Estimated by a model fitted to DFT

LaZn(110) on a hexagonal BN(0001) substrate by ML-estimated r²SCAN+rVV10 (remark: this method failed a lab check: work of separation) -> interfacial work of separation 0.4 J m-2
I4/m Ti5Te4(100) on Fm-3m PtIn2(110) by ML-estimated r²SCAN+rVV10 -> interfacial work of separation 0.7 J m-2
SrAg5(0001) on an AlTi4N3(0001) substrate by ML-estimated r²SCAN+rVV10 -> interfacial work of separation 3.07 J m-2
RuO2(101) on a CdGeAs2(110) substrate by ML-estimated r²SCAN+rVV10 (remark: this method failed a lab check: work of separation) -> interfacial work of separation 1.12 J m-2
LaZn(100) on a Cu(111) substrate by ML-estimated r²SCAN+rVV10 -> interfacial work of separation 2.7 J m-2
Fm-3m LiBr(100) on Pm-3m Ca3SnO(110) by ML-estimated r²SCAN+rVV10 -> interfacial work of separation 0.47 J m-2
BaZrN2(001) on a BaS3(100) substrate by ML-estimated r²SCAN+rVV10 -> interfacial work of separation 0.62 J m-2
Pbcm TlF(001) on P212121 BaSiO3(001) by ML-estimated r²SCAN+rVV10 -> interfacial work of separation 0.5 J m-2
Pm-3m HoRh(110) on P63/mmc MoS2(0001) by ML-estimated r²SCAN+rVV10 (remark: this method failed a lab check: work of separation) -> interfacial work of separation 1.43 J m-2
P63/mmc Ti3Al(0001) on Fm-3m Ar(111) by ML-estimated r²SCAN+rVV10 (remark: this method failed a lab check: work of separation) -> interfacial work of separation 0.12 J m-2
RuAl(110) on a Mo2GaC(10-10) substrate by ML-estimated r²SCAN+rVV10 -> interfacial work of separation 2.78 J m-2
cubic TaN(100) on an AgI(100) substrate by ML-estimated r²SCAN+rVV10 (remark: this method failed a lab check: work of separation) -> interfacial work of separation 0.64 J m-2
Cmmm Ta5B6(111) on Pm-3m Ti3AlN(100) by ML-estimated r²SCAN+rVV10 -> interfacial work of separation 3.47 J m-2
CuAlTe2(001) on a MgH2(110) substrate by ML-estimated r²SCAN+rVV10 -> interfacial work of separation 0.66 J m-2
YB2(10-10) on a SrSi6N8(010) substrate by ML-estimated r²SCAN+rVV10 (remark: this method failed a lab check: work of separation) -> interfacial work of separation 3.21 J m-2
Ba3As2O8(01-12) on a Ge(100) substrate by ML-estimated r²SCAN+rVV10 -> interfacial work of separation 0.68 J m-2
Ir2Si(100) on a NaCl(100) substrate by ML-estimated r²SCAN+rVV10 (remark: this method failed a lab check: work of separation) -> interfacial work of separation 0.73 J m-2
ScSe(100) on a WC(10-11) substrate by ML-estimated r²SCAN+rVV10 -> interfacial work of separation 2.82 J m-2
Pm-3n Mo3Si(100) on P-421c Pd4Se(100) by ML-estimated r²SCAN+rVV10 -> interfacial work of separation 4.53 J m-2
BP(110) on a Li3Sb(110) substrate by ML-estimated r²SCAN+rVV10 -> interfacial work of separation 1.15 J m-2
I41/amd Sn(110) on Fm-3m Al(100) by ML-estimated r²SCAN+rVV10 -> interfacial work of separation 1.34 J m-2
Pnma CaTiO3(100) on Fd-3m Si(110) by ML-estimated r²SCAN+rVV10 -> interfacial work of separation 1.96 J m-2
Cu2SnS3(010) on a La2Zr2O7(110) substrate by ML-estimated r²SCAN+rVV10 -> interfacial work of separation 0.96 J m-2
TlSbTe2(01-12) on a Cu2MgSiSe4(010) substrate by ML-estimated r²SCAN+rVV10 -> interfacial work of separation 0.28 J m-2